According to ML-r²SCAN, MgGeN2 (Fmmm) has a modulus of elasticity in shear of 82 GPa.
At the ML-r²SCAN level, La₃AsO₃ (C2/m, #12) shows a modulus of elasticity in shear of 33.6 GPa.
At the ML-r²SCAN level, SrTiNb2O8 (C2/m) shows a modulus of elasticity in shear of 32.7 GPa.
At the ML-r²SCAN level, Ag₅LuY₄ (P4/mmm, #123) shows a modulus of elasticity in shear of 30.3 GPa.